# Predictions of a model fitted to DFT for materials that may not exist (not calculations)

## AuAlF6 (space group Cmmm, #65)
ML-r2SCAN meta-GGA results
F_vib(200 K): 46.9 meV per atom

## Ca2BiSn3Te6 (space group C2/m, #12)
ML-r2SCAN+rVV10 results
F_vib(200 K): -27.0 meV per atom

## W5N6 (space group P63/mcm, #193)
ML-r2SCAN meta-GGA results
F_vib(200 K): 68.5 meV per atom

## AlPtSbO6 (space group P-31c, #163)
ML-r2SCAN meta-GGA results
F_vib(200 K): 75.0 meV per atom

## BY15O24 (space group C2, #5)
ML-r2SCAN meta-GGA results
F_vib(200 K): 54.8 meV per atom

## Ac3O4I (space group P4/mmm, #123)
ML-r2SCAN meta-GGA results
F_vib(200 K): 16.4 meV per atom

## CoN2 (space group P21/c)
ML-r2SCAN meta-GGA results
F_vib(200 K): 94.2 meV per atom

## La2GdZnTe4O13 (space group P21/c)
ML-r2SCAN meta-GGA results
F_vib(200 K): 39.3 meV per atom

## Nd3MnAlS7 (space group P63, #173)
ML-r2SCAN meta-GGA results
F_vib(200 K): 17.6 meV per atom

## Na3Co(NO2)6 (space group R-3, #148)
ML-r2SCAN+U results
F_vib(200 K): 83.2 meV per atom

## Ag2HgTiS4 (space group I-42m, #121)
ML-r2SCAN meta-GGA results
F_vib(200 K): -2.2 meV per atom

## LiLaSePd (space group Fd-3m, #227)
ML-r2SCAN meta-GGA results
F_vib(200 K): -4.5 meV per atom

## erniggliite (Tl2SnAs2S6)
ML-r2SCAN+rVV10 results
F_vib(200 K): -0.8 meV per atom

## ZrV6W2O23 (space group C2/c, #15)
ML-r2SCAN meta-GGA results
F_vib(200 K): 63.0 meV per atom

## Cd3InGa2Ag3Se9 (space group I-4, #82)
ML-r2SCAN+rVV10 results
F_vib(200 K): -12.2 meV per atom

## Rb3VTeSe3 (space group Pnma, #62)
ML-r2SCAN+rVV10 results
F_vib(200 K): -20.8 meV per atom

## Na2As2Se6 (space group P21/c, #14)
ML-r2SCAN+rVV10 results
F_vib(200 K): -9.6 meV per atom

## La2MgZnSe5 (space group Cmc21)
ML-r2SCAN meta-GGA results
F_vib(200 K): -3.1 meV per atom

## Ca2Al2Zn4CuO10 (space group P63, #173)
ML-r2SCAN meta-GGA results
F_vib(200 K): 55.7 meV per atom

## Ag2AlBO4 (space group P21/c, #14)
ML-r2SCAN meta-GGA results
F_vib(200 K): 66.5 meV per atom

## In(BF4)2 (space group C2/c, #15)
ML-r2SCAN+U results
F_vib(200 K): 62.0 meV per atom

## CrVTe4 (space group P-6m2, #187)
ML-r2SCAN+rVV10 results
F_vib(200 K): -2.3 meV per atom

## BaAlAsS4 (space group Pnma, #62)
ML-r2SCAN+rVV10 results
F_vib(200 K): 17.1 meV per atom

## wurtzite-stannite Ag2ZnGeS4
ML-r2SCAN meta-GGA results
F_vib(200 K): 8.1 meV per atom